ML estimates for known or invented materials.

ML-r2SCAN gives Zr7Ga3B20 (Pmmm) an incompressibility of 212 GPa.
ML-r2SCAN gives Mn3 Pt6 Rh2 Zn1 (Pmmn, no. 59) an incompressibility of 209 GPa.